Machine-learning estimates, not calculations

Sb<sub>2</sub>TeSe<sub>2</sub>(0001) [R3m] covered by Al(110) [Fm-3m] was studied in ML-estimated r2SCAN+rVV10 (remark: this method failed a lab check: work of separation), where its work of separation per unit area equals 0.45 J m⁻². Pd<sub>2</sub>Si(10-10) [P-62m] covered by Nb<sub>2</sub>B<sub>3</sub>(010) [Cmcm] was studied in ML-estimated r2SCAN+rVV10, where its work of separation per unit area equals 3.94 J m⁻². Within ML-estimated r2SCAN+rVV10, SnO<sub>2</sub>(110) [P4<sub>2</sub>/mnm] covered by NiS(02-21) [R3m] (remark: this method failed a lab check: work of separation) is found to have a work of separation per unit area of 0.94 J m⁻². R-3m CdCl2(0001) on P-3m1 Nd2O3(0001) was studied in ML-estimated r2SCAN+rVV10, where its work of separation per unit area equals 0.42 J m⁻². HgCdTe<sub>2</sub>(001) [P-4m2] [zincblende (100)] covered by ErAs(100) [Fm-3m] was studied in ML-estimated r2SCAN+rVV10 (remark: this method failed a lab check: work of separation), where its work of separation per unit area equals 0.58 J m⁻². AlSb(111)A [F-43m] covered by MgI<sub>2</sub>(0001) [P-3m1] was studied in ML-estimated r2SCAN+rVV10, where its work of separation per unit area equals 0.24 J m⁻². Within ML-estimated r2SCAN+rVV10, Cu(111) [Fm-3m] covered by TmIn<sub>3</sub>(110) [Pm-3m] is found to have a work of separation per unit area of 2.33 J m⁻². Within ML-estimated r2SCAN+rVV10, Ni<sub>3</sub>P(101) [I-4] covered by Hf(0001) [P6<sub>3</sub>/mmc] is found to have a work of separation per unit area of 4.71 J m⁻². PtSi(011) [Pnma] covered by FePd(001) [P4/mmm] was studied in ML-estimated r2SCAN+rVV10, where its work of separation per unit area equals 3.3 J m⁻². HoTl(110) [Pm-3m] covered by Cu<sub>3</sub>Sn(100) [Pmmn] was studied in ML-estimated r2SCAN+rVV10, where its work of separation per unit area equals 2.04 J m⁻². Zr(0001) on NiSi(011) (MnP structure) was studied in ML-estimated r2SCAN+rVV10 (remark: this method has passed no lab check, and failed one on pairs that react), where its interface separation energy equals 4.19 J m⁻². HfZrO<sub>4</sub>(102) [P2<sub>1</sub>] [ferroelectric hafnia (210)] covered by HfO<sub>2</sub>(210) [Pca2<sub>1</sub>] was studied in ML-estimated r2SCAN+rVV10, where its work of separation per unit area equals 3.29 J m⁻². Within ML-estimated r2SCAN+rVV10, ScAl<sub>3</sub>(100) [Pm-3m] covered by ScB<sub>2</sub>(11-20) [P6/mmm] is found to have a work of separation per unit area of 3 J m⁻². Within ML-estimated r2SCAN+rVV10, Nb<sub>3</sub>Te(110) [Pm-3n] covered by NbRh<sub>3</sub>(110) [Pm-3m] is found to have a work of separation per unit area of 6.26 J m⁻². P63/mmc Ru(0001) on R-3m CaGa2As2(11-20) was studied in ML-estimated r2SCAN+rVV10 (remark: this method failed a lab check: work of separation), where its work of separation per unit area equals 2.67 J m⁻². RuAl(110) [Pm-3m] covered by WB<sub>2</sub>(0001) [P6<sub>3</sub>/mmc] was studied in ML-estimated r2SCAN+rVV10, where its work of separation per unit area equals 5.49 J m⁻².